Every entry in this file is a machine-learned estimate of what the listed functional would return, not a calculated or measured result. Some random noise has been added.

Using ML-estimated r2SCAN, we find that the segregation energy per atom (most stable interface position minus a position inside the semiconductor) for a single N interstitial in the interfacial region of CaAl₂/Si(111) (remark: an idealized interface) is -2.8 eV.
For the Mg_Si substitutional defect at the Si(111) face beneath a layer of HfRh (remark: an idealized interface), the ML-estimated r2SCAN dopant segregation energy is -3.38 eV.
ML-estimated r2SCAN predicts the dopant segregation energy for a single Al interstitial at the interface between Au (fcc) and Si(111) (remark: an idealized interface) to be about -3.3 eV.
Using ML-estimated r2SCAN, we find that the dopant segregation energy for the Zr₅Si₃ (Mn5Si3 type)/Si(111) heterointerface hosting an extra vanadium atom between lattice sites (remark: an idealized interface) is -3.3 eV.
The value we adopt for the ML-estimated r2SCAN solute segregation energy (energy with the dopant at its preferred interface site less that with it in the semiconductor) of V₃Si on SiGe(110) with an extra Ti atom between lattice sites at the interface (remark: an idealized interface) is about -2.1 eV.
The ML-estimated r2SCAN number for the solute segregation energy (energy with the dopant at its preferred interface site less that with it in the semiconductor) of B on the Ge sublattice at the interface between ZrSi₂ and Ge(001) (remark: an idealized interface) is -0.6 eV.
Property: segregation energy (energy change on moving the dopant from inside the semiconductor to its most stable interface site); system: B substituting for Si at the boundary between SiGe(001) and a film of Mo₂C (remark: an idealized interface); ML-estimated r2SCAN value: -0.8 eV.
